Machine-learned estimates follow: all values approximate what the named method would give, and none is a calculation or measurement. Some random noise has been added.

The predicted film-substrate work of separation (including relaxation, with the impurity remaining on the surface where it is more stable) for Ru(0001) in contact with PbO(001) (litharge structure) across an interface containing an amount of Ti equivalent to 0.80 ML (remark: not checked against measurements), using ML-r2SCAN, is about 0.32 J/m2.
This section concerns Al occupying one Si site and one Na atom in place of a host Si atom on neighbouring sites in SiGe (F-43m) (remark: all defects neutral), whose pairwise binding energy in ML-HSE06 is 0.7 eV.
Checked the ML-HSE06 binding energy (energy released when two neutral defects form a neutral pair) for the nearest-neighbour configuration of the Na_Ge substitutional defect and one As atom in place of a host Si atom in SiGe, ordered as zinc blende (the real alloy is random) and got 1.70 eV.
Estimated binding energy (separated minus paired, all defects neutral) for a defect pair in monolayer MoSe2 with a single Cr atom replacing Mo next to the Ca_Mo substitutional defect (ML-HSE06): 0.7 eV.
Note that the ML-r2SCAN best-site segregation energy for an interface between Zr2Si and Ge(001) containing substitutional In on the Ge site (remark: an idealized interface) is -1.1 eV.
This section concerns a single Hf interstitial at the boundary between Ge(111) and a film of Mo (remark: an idealized interface), whose interfacial dopant segregation energy in ML-r2SCAN is -2.8 eV.
The value we adopt for the ML-HSE06 neutral-state binding energy of Ru substituting for Sn and the Cu-on-Sn substitution on neighbouring sites in rutile SnO2 is about 1.2 eV.
Using ML-r2SCAN, we find that the best-site segregation energy for ZrGe2 on Ge(111) with a single B atom replacing Ge at the interface (remark: an idealized interface) is -0.1 eV.
Evaluating the relaxed adhesion energy (work per area to split the interface, minimized over which surface keeps the impurity) for a film of Zn(0001) on LiGaO2(100) (β-NaFeO2 structure) with N at a coverage of 0.40 ML at the interface (remark: this method failed a lab check: a work of adhesion's change between two substrates) with ML-r2SCAN+rVV10 gives 1.14 J/m².
Here the overall binding energy for a vacancy decorated with two Te and one In on adjacent substitutional sites in Ge (Fd-3m) (remark: all defects neutral) is given by ML-HSE06 as 5.9 eV.
The ML-HSE06 result for the pair binding energy of one F atom in an interstitial position in the first coordination shell of F occupying one O site in rutile SnO2 (remark: all defects neutral) is 2.8 eV.
Q: What is the ML-HSE06 neutral-interstitial binding energy for the complex formed when a single Pt interstitial joins a vacancy whose nearest neighbours include three Al in Ge? A: 4.43 eV.
For S on the Si sublattice directly beside S on the Si sublattice in SiGe, the neutral complex binding energy expected from ML-HSE06 is about 0.98 eV.
The ML-r2SCAN value of the interface segregation energy (referenced to the dopant inside the semiconductor, negative if the best interface site attracts it) for an extra O atom between lattice sites at the Mo3Si (A15)/SiGe(110) interface (remark: an idealized interface) is about -0.3 eV.
Based on ML-r2SCAN, the interfacial segregation energy (energy at the preferred interface site, taking the semiconductor interior as zero) for In substituting for Si at the interface that Si(001) forms with RuO2 (remark: an idealized interface) is estimated at -1.9 eV.
If ML-r2SCAN is used for an interstitial N atom at the buried interface of Ni3Ge-covered Ge(001) (remark: an idealized interface), the resulting interface segregation energy is -1.9 eV.
Result for one P atom in place of a host Ge atom at the HfSi2 (C49)/Ge(110) interface (remark: an idealized interface), ML-r2SCAN level, interface segregation energy (lowest-energy interface site minus semiconductor bulk site): -1.2 eV.
According to ML-r2SCAN, the interfacial dopant segregation energy for an extra N atom between lattice sites located at the Si(001)/amorphous ErLaO3 boundary (remark: an idealized interface; a learned potential made the glass) equals -2.0 eV.
